Properties predicted by machine learning for real and hypothetical materials (not calculations)

| compound | symmetry | system | theory | remark | result |
|---|---|---|---|---|---|
| Ga$_3$NiSr | Cmcm | - | ML-r2SCAN meta-GGA | - | E$_f$ -0.47 eV per atom |
| ordered Cd$_{0.75}$Mg$_{0.25}$S | I$\bar{4}$2m | Mg-site vacancy ($\mathrm{V_{Mg}}$) | ML-r2SCAN+rVV10 with HSE06 band edges | further charges may be stable | E(0/-) - E$_{VBM}$ 1.24 eV |
| Ba$_3$O$_9$Y$_4$ | R3 | - | ML-r2SCAN meta-GGA | - | predicted band gap 4.08 eV |
| Rh$_2$P on a β-Ga$_2$O$_3$(010) substrate | - | - | ML-r2SCAN meta-GGA | - | interface energy per unit area 1.83 J m⁻² |
| MoO$_9$P$_2$Sc$_2$ | Fd$\bar{3}$m | - | ML-r2SCAN+U | - | hole mass 5.2 m0 |
| Ag$_3$La$_2$Sb$_3$ | Cmcm | - | ML-r2SCAN+rVV10 | - | E$_f$ -0.74 eV per atom |
| ScAu on a Ge(110) substrate | - | - | ML-r2SCAN meta-GGA | - | interface energy per unit area 0.10 J m⁻² |
| C$_{15}$H$_{17}$BrN$_2$O$_4$ | P2$_1$ | interstitial O ($\mathrm{O_{i}}$) | ML-r2SCAN with HSE06 band edges | further charges may be stable | E(0/-) - E$_{VBM}$ 2.88 eV |
| ScRu on a ZnS(110) substrate | - | - | ML-r2SCAN meta-GGA | - | interface energy per unit area -0.80 J m⁻² |
| Ir$_4$O$_{15}$Se$_2$Ta$_3$ | Pa$\bar{3}$ | - | ML-r2SCAN meta-GGA | - | mean linear CTE at 300 K 4.2 10⁻⁶/K |
| Pt$_3$Sn on a diamond(110) substrate | - | - | ML-r2SCAN meta-GGA | - | interface energy per unit area 4.26 J m⁻² |
| tetragonal CdGeAs$_2$(110) contacted by fcc Au(111) | - | - | ML-r2SCAN+rVV10 with HSE06 band edges | this method failed a lab check | Φ$_{Bn}$ 0.04 eV |
| Ti2SiSn3 | I-42d | - | ML-r2SCAN meta-GGA | - | predicted band gap 0.00 eV |
| B$_3$Ca$_4$GdO$_{10}$ | Cm | - | ML-r2SCAN and HSE06 | - | low-frequency dielectric constant 10.5 |
| CsAcGeS4 | P21/m | Ac migration by the interstitial mechanism, charge: 2, path: the easiest | ML-HSE06 on a learned potential's paths | - | diffusion barrier 0.98 eV |
| Ag$_2$F$_5$Pd | C2/c | - | ML-r2SCAN+U and HSE06 | - | electronic dielectric constant 3.49 |